{"formula": "SrLaCuTeSe2", "sg": "Cmcm", "xc": "ML-r2SCAN+rVV10", "elastic constant C44 [GPa]": 0.8}